- Ba4CaCrSi8B4O28 (Fmm2), (100) surface: ML-r2SCAN ionization potential 4.65 eV
- monoclinic C7H7NO2S (P2_1/c), (010) facet: ML-r²SCAN+rVV10 ionization potential 5.50 eV
- orthorhombic As2Te2S (Cmc2_1), (310) facet: ML-r²SCAN+rVV10 ionization potential 5.07 eV
- orthorhombic C6H9NO4 (P2_12_12_1), (001) facet: ML-r2SCAN ionization potential 6.08 eV
- cubic KCrTe2 (P4_332), (100) facet: ML-r2SCAN ionization potential 3.83 eV
- hexagonal LaSeF (P6_3/mmc), (10-10) facet: ML-r²SCAN+rVV10 ionization potential 5.30 eV
- hexagonal Pb6SiO8 (P6_3mc), (11-20) facet: ML-r2SCAN ionization potential 5.11 eV
- K2Na2ZnSbAs5 (P1), (10-2) surface: ML-r²SCAN+rVV10 ionization potential 3.42 eV